formula & space group & case & theory & remark & result \\
\hline
non-crystalline Zn$_{0.59}$Si$_{0.41}$O$_{1.41}$ & - & - & ML-r²SCAN+rVV10 & a learned potential made the glass & Young's modulus 77 GPa \\
tetragonal Fe$_{2}$Au & No. 141 & - & ML-DFT-r2SCAN & - & predicted band gap 0.00 eV \\
Ca3Zn3Hg3S8O & P-1 & Sb on S's site, in the growth that favours it most & ML-r²SCAN+rVV10 with HSE06 band edges & further charges may be stable & formation energy with Fermi level in mid gap 2.35 eV \\
Se(10$\bar{1}$0) (P3$_{1}$21) on Ge(111) (Fd$\bar{3}$m) & - & - & ML-r²SCAN+rVV10 & this method failed a lab check & work of separation 1.11 J/m² \\
orthorhombic YDyAl$_{2}$O$_{6}$ (010) surface & No. 31 & - & ML-DFT-r2SCAN & - & surface energy 1.76 J/m2 \\
orthorhombic CsAgPuS$_{3}$ & No. 63 & - & ML-r²SCAN+rVV10 & - & hole mass 1.83 m_e \\
orthorhombic Rh$_{2}$PtZn$_{6}$ (101) surface & No. 71 & - & an ML model of the study of adsorption in HSE06 (starting from r²SCAN's structures) & - & adsorption energy of OH by HSE06 -0.07 eV \\
Na3NpHg2GeBi2Te10 & C2 & - & ML-r²SCAN+rVV10 & - & predicted band gap 0.73 eV \\
cubic Fr$_{2}$KAgF$_{6}$ & No. 225 & - & ML-DFT-HSE06 & - & electronic permittivity 2.57 \\
non-crystalline Si$_{0.58}$Ta$_{0.42}$O$_{2.21}$ & - & - & an ML model of a learned potential & - & density 4.16 g/cm³ \\
non-crystalline P$_{86}$Sb$_{14}$ & - & - & ML-r²SCAN+rVV10 & a learned potential made the glass & density 3.32 g/cm³ \\
Sr2SnGeSe5 & Cmc21 & neutral Se vacancy, Se-rich & ML-DFT-r2SCAN & - & formation energy 1.27 eV \\
RbSrGaTeO6 & F-43m & - & ML-DFT-r2SCAN & - & shear modulus 97 GPa \\
monoclinic Cr$_{2}$Ni$_{5}$B$_{3}$As & No. 3 & - & ML-DFT-r2SCAN & - & plasma frequency 1.84 eV \\
TiSe(10$\bar{1}$0) (P6$_{3}$/mmc)/RbAlF$_{4}$(100) (P4/mbm) stack, lattice match 2 & - & - & ML-r²SCAN+rVV10 with HSE06 band edges & this method failed a lab check & electron barrier 3.24 eV \\
rhombohedral OTi$_{2}$C$_{2}$ (0001) surface & No. 166 & - & ML-DFT-r2SCAN & - & surface energy 0.29 J/m2 \\
ScPt5As & P4/mmm & (111) surface & ML-DFT-r2SCAN & - & surface energy 1.57 J/m2 \\
non-crystalline Ge$_{47}$Se$_{46}$Si$_{7}$ & - & - & an ML model of a learned potential & - & density 4.45 g/cm³ \\
monoclinic Mg$_{2}$Cu(PO$_{4}$)$_{2}$ & No. 14 & Mg vacancy migration, ion charge: 2, path: the easiest & ML-r²SCAN+U on a learned potential's paths & - & migration barrier 1.45 eV \\
a-Al$_{2}$O$_{3}$ with an OsW overlayer & - & - & ML-DFT-r2SCAN & a learned potential made the glass; this method failed a lab check & effective work function 4.28 eV \\
PdSi/GaN(000$\bar{1}$) metal-semiconductor junction & - & - & ML-r²SCAN with HSE06 band edges & this method failed a lab check & electron barrier 0.78 eV \\
YIn/AlGaSb$_{2}$(001) metal-semiconductor junction & - & - & ML-r²SCAN with HSE06 band edges & this method failed a lab check & electron barrier 0.18 eV \\
P-3m1 Co2AlSi2(01-11) on I-42d CuInS2(110) & - & - & ML-r²SCAN+rVV10 & this method failed a lab check & work of separation 1.29 J/m² \\
hexagonal SrScSbTe (10$\bar{1}$0) surface & No. 186 & - & ML-r²SCAN+rVV10 & - & ionization potential 4.33 eV \\
In0.4375Al0.25Ga0.3125As0.5P0.5/In0.25Al0.75As0.875Sb0.125 on GaAs(110) & - & - & ML-HSE06 + SOC & this method failed a lab check & hole barrier from the first layer into the second -0.26 eV \\
orthorhombic Gd$_{5}$Co$_{2}$Al$_{3}$ & No. 63 & - & ML-DFT-r2SCAN & - & resistivity at 300 K 151 μΩ cm \\
tetragonal Ta$_{4}$Ru$_{5}$Ga (110) surface & No. 123 & - & ML-DFT-r2SCAN & - & adsorption energy of S by r2SCAN -3.14 eV \\
LaOCl(001) (P4/nmm) on BiNbO$_{4}$(010) (Pnna) & - & - & ML-r²SCAN+rVV10 & this method failed a lab check & work of separation 0.24 J/m² \\
tetragonal Cs$_{2}$BeSnSe$_{4}$ & No. 121 & - & ML-r²SCAN+rVV10 & - & predicted band gap 2.19 eV \\
triclinic Cs$_{2}$Rb$_{4}$Li$_{6}$Hf$_{3}$S$_{12}$ & No. 2 & - & ML-DFT-r2SCAN & - & hole mass 4.0 m_e \\
monoclinic CuZn$_{3}$O(PO$_{4}$)$_{2}$ & No. 12 & - & ML-DFT-r2SCAN & - & static dielectric constant 9.9 \\
La4Rh3 on Si(111) & - & - & ML-DFT-r2SCAN & - & interface energy -0.46 J/m² \\